Surrogate-model predictions (not calculations)

Sr3Ti2Bi2O10 (P1)
functional: ML-r2SCAN shifted to the HSE06 gap
efficiency of an ideal solar cell 0.5 μm thick by direct absorption: 0 %

Ca2LaMoO6 (C2/m)
functional: ML-r2SCAN+U
log moment slope with log volume: 0.3

K3LuSb2O6 (P-3m1)
functional: ML-r2SCAN shifted to the HSE06 gap
predicted onset above band gap: 0.36 eV

K2Mn2CrO6 (C2)
functional: ML-r2SCAN+U
Poisson ratio: 0.28